| crystal | space group | functional | valence-band spin splitting [meV] |
|---|---|---|---|
| CdTiGeO5 | C2/c | ML-r²SCAN+SOC | 0.00 |